Machine-learning estimates for real and hypothetical materials (not calculations)

Q: What does ML-r2SCAN+rVV10 give for MgBaCu2 in R3m?
A: The Drude plasma energy ħΩ_p is 4.60 eV.

Task: estimate the ML-r2SCAN result for VCo₃Al₂ in P4/mmm, no. 123.
Answer: Drude plasma energy ħΩ_p 3.38 eV

Task: estimate the ML-r2SCAN result for Nd₅B₄Ir₆ in P-4, no. 81.
Answer: Drude plasma energy ħΩ_p 1.81 eV

Q: What does ML-r2SCAN give for TiNb₃C₃ in P2₁/m, no. 11?
A: The intraband plasma energy at the r2SCAN level is 3.16 eV.

Task: estimate the ML-r2SCAN result for La3Th7Zr21C16Se14 in Pm.
Answer: Drude plasma energy ħΩ_p 2.47 eV

Q: What does ML-r2SCAN give for MgCu9Sn2 in P-4m2?
A: The intraband plasma energy at the r2SCAN level is 6.62 eV.

Q: What does ML-r2SCAN give for Pd₂NiGa in Fmmm, no. 69?
A: The Drude plasma energy ħΩ_p is 3.90 eV.

Task: estimate the ML-r2SCAN result for HfZr₆Zn₅ in P1, no. 1.
Answer: Drude plasma energy ħΩ_p 1.96 eV

Task: estimate the ML-r2SCAN result for ScCoFeGe in F-43m, no. 216.
Answer: Drude plasma energy ħΩ_p 1.96 eV

Task: estimate the ML-r2SCAN result for Pt₂PdIn in F-43m, no. 216.
Answer: Drude plasma energy ħΩ_p 6.04 eV

Task: estimate the ML-r2SCAN result for Ta₄CuB in P4/mcc, no. 124.
Answer: Drude plasma energy ħΩ_p 3.30 eV

Q: What does ML-r2SCAN give for TiBiSb in P21212?
A: The Drude plasma energy ħΩ_p is 2.20 eV.

Q: What does ML-r2SCAN, from the Fermi surface give for Ga₅CB₂ in I4/mcm, no. 140?
A: The ⟨ħω_p⟩ is 4.70 eV.

Task: estimate the ML-r2SCAN+rVV10 result for MgNi5As4 in Amm2.
Answer: Drude plasma energy ħΩ_p 3.94 eV

Task: estimate the ML-r2SCAN result for Sc2ZrRh4 in P2/m.
Answer: Drude plasma energy ħΩ_p 4.01 eV

Q: What does ML-r2SCAN give for Ta₂Rh₃W₂ in Pmmm, no. 47?
A: The Drude plasma energy ħΩ_p is 5.51 eV.

Task: estimate the ML-r2SCAN result for Y6Mn2NbCo9Si12Ir3 in P-4m2.
Answer: Drude plasma energy ħΩ_p 2.37 eV

Q: What does ML-r2SCAN give for TaMnIr₂ in Fm-3m, no. 225?
A: The Drude plasma energy ħΩ_p is 4.48 eV.

Task: estimate the ML-r2SCAN result for Nb6RuIr5 in C2/m.
Answer: Drude plasma energy ħΩ_p 5.73 eV

Task: estimate the ML-r2SCAN result for ScCu₅Ga₂ in R-3c, no. 167.
Answer: Drude plasma energy ħΩ_p 5.03 eV

Q: What does ML-r2SCAN give for Tb₄Mg₃Ti₂ in P2/m, no. 10?
A: The Drude plasma energy ħΩ_p is 1.78 eV.

Task: estimate the ML-r2SCAN result for Zr2NbRh6 in P6/mmm.
Answer: Drude plasma energy ħΩ_p 3.82 eV

Q: What does ML-r2SCAN give for Hf2Ni2Sn in C2/c?
A: The Drude plasma energy ħΩ_p is 2.69 eV.

Task: estimate the ML-r2SCAN result for Ta4GeC2P in P-6m2.
Answer: Drude plasma energy ħΩ_p 4.96 eV

Q: What does ML-r2SCAN give for Ca2PtAu2 in C2/m?
A: The Drude plasma energy ħΩ_p is 3.67 eV.

Task: estimate the ML-r2SCAN result for SrAg₄Au₂ in Cmmm, no. 65.
Answer: Drude plasma energy ħΩ_p 5.83 eV

Task: estimate the ML-r2SCAN+rVV10 result for In₅SnBi₂ in P-1, no. 2.
Answer: Drude plasma energy ħΩ_p 5.72 eV

Q: What does ML-r2SCAN give for Ti₄V₉Cu₃Pt₈ in P-3m1, no. 164?
A: The Drude plasma energy ħΩ_p is 2.11 eV.

Task: estimate the ML-r2SCAN+rVV10 result for Ga₃₇As₃₄ in P3m1, no. 156.
Answer: Drude plasma energy ħΩ_p 1.75 eV

Task: estimate the ML-r2SCAN, from the Fermi surface result for WCo in I4/m, no. 87.
Answer: ⟨ħω_p⟩ 2.85 eV

Q: What does ML-r2SCAN give for Fe₂TiIn in Fm-3m, no. 225?
A: The Drude plasma energy ħΩ_p is 3.55 eV.

Task: estimate the ML-r2SCAN result for Ca₂Pd₃Sn₂ in C2/m, no. 12.
Answer: Drude plasma energy ħΩ_p 4.06 eV